## TlSn/amorphous HfO2 interface, interfacial oxygen 2 nm⁻²
ML-r2SCAN results
remark: a learned potential made the glass
W_sep (unrelaxed): 1.54 J/m^2